{"compound": "Y2CoTi3B4", "space_group": "P42/nnm", "system": "neutral Y vacancy, Y-rich", "method": "ML-r2SCAN", "formation energy [eV]": 3.54}